Predictions of a model fitted to DFT for known or invented materials (not calculations)

Calculations on the 1L BiOBr/Ti3C2Cl2 interface with ML-r2SCAN+rVV10 with HSE06 band edges (remark: this method failed a lab check) yield a Schottky barrier to the conduction band of -0.15 eV. With ML-r2SCAN+rVV10 with HSE06 band edges, we obtain for the 1L GeSe/W(100) interface (remark: this method failed a lab check) a Schottky barrier to the conduction band of 0.99 eV. Calculations on the 1L GaTe/Ti3C2Cl2 interface with ML-r2SCAN+rVV10 with HSE06 band edges (remark: this method failed a lab check) yield a Schottky barrier to the conduction band of 1.04 eV. With ML-r2SCAN+rVV10 with HSE06 band edges, we obtain for the 1L SnS2/Mg(0001) interface (remark: this method failed a lab check) a Schottky barrier to the conduction band of 0.50 eV. With ML-r2SCAN+rVV10 with HSE06 band edges, we obtain for the 1L BiOI/graphite interface (remark: this method failed a lab check) a Schottky barrier to the conduction band of -0.15 eV. Calculations on the 1L MoSi2N4/Ag(110) interface with ML-r2SCAN+rVV10 with HSE06 band edges (remark: this method failed a lab check) yield a Schottky barrier to the conduction band of 0.03 eV. With ML-r2SCAN+rVV10 with HSE06 band edges, we obtain for monolayer SnS on PdBi2 (remark: this method failed a lab check) a Schottky barrier to the conduction band of 0.79 eV. With ML-r2SCAN+rVV10 with HSE06 band edges, we obtain for the 1L GaTe/Sn(100) interface (remark: this method failed a lab check) a Schottky barrier to the conduction band of 0.64 eV. Calculations on the 1L MoS2/VN(100) interface with ML-r2SCAN+rVV10 with HSE06 band edges (remark: this method failed a lab check) yield a Schottky barrier to the conduction band of 0.22 eV. Calculations on the 1L SnSe2/TiC(100) interface with ML-r2SCAN+rVV10 with HSE06 band edges (remark: this method failed a lab check) yield a Schottky barrier to the conduction band of 0.08 eV. Calculations on the 1L WSi2N4/Ta2Se interface with ML-r2SCAN+rVV10 with HSE06 band edges (remark: this method failed a lab check) yield a Schottky barrier to the conduction band of 0.84 eV. Calculations on the 1L α-In2Se3 (tetrahedral In down)/Fe(110) interface with ML-r2SCAN+rVV10 with HSE06 band edges (remark: this method failed a lab check) yield a Schottky barrier to the conduction band of 0.36 eV.